CsNaAl2Cl8 (#2) by ML-r²SCAN + spin-orbit coupling => r2SCAN gap with the coupling 6.17 eV